Surrogate-model predictions

* monoclinic HfO2, Y(Hf)-B(Hf) associate: ML-estimated DFT-HSE06 (remark: shallow levels aren't counted) (2−/3−) defect level above the top of the valence band 5.57 eV
* wurtzite AlN (P63mc), Sr on Al's site next to Sr on Al's site: ML-DFT-HSE06 (remark: shallow levels aren't counted) (1+/0) defect level above the top of the valence band 0.9 eV